BaMgGa (P4/nmm) was studied in ML-DFT (r2SCAN), where its universal elastic anisotropy index equals 0.98.
Within ML-DFT (r2SCAN), La<sub>3</sub>Sc<sub>4</sub>Ga<sub>4</sub> (Immm) is found to have a universal elastic anisotropy index of 1.01.
chromium tetrafluoride (CrF<sub>4</sub>) (I4<sub>1</sub>md) was studied in ML-r2SCAN+U, where its universal elastic anisotropy index equals 2.31.
AlIn<sub>3</sub>As<sub>2</sub>Pt<sub>3</sub>Rh<sub>8</sub>Cl (P-4m2) was studied in ML-DFT (r2SCAN), where its universal elastic anisotropy index equals 0.48.
Ni<sub>2</sub>ZrHfO<sub>6</sub> (R3) was studied in ML-r2SCAN+U, where its universal elastic anisotropy index equals 0.082.
Sc<sub>2</sub>V (P4/nmm) was studied in ML-DFT (r2SCAN), where its universal elastic anisotropy index equals 0.53.
HgZnSeS (R3m) was studied in ML-r2SCAN+rVV10, where its universal elastic anisotropy index equals 1.12.
Within ML-DFT (r2SCAN), Sr<sub>3</sub>Mg<sub>2</sub>Al<sub>5</sub>F<sub>25</sub> (P-3m1) is found to have a universal elastic anisotropy index of 0.55.
Sr<sub>2</sub>B<sub>3</sub>N (Pmm2) was studied in ML-DFT (r2SCAN), where its universal elastic anisotropy index equals 0.46.
BiAlV3 (R3m, No. 160) was studied in ML-r2SCAN+rVV10, where its universal elastic anisotropy index equals 0.80.
MgZn2Ge2 (I4/mmm) was studied in ML-DFT (r2SCAN), where its universal elastic anisotropy index equals 7.4.
Within ML-DFT (r2SCAN), In2NbO5 (C2/c) is found to have a universal elastic anisotropy index of 0.48.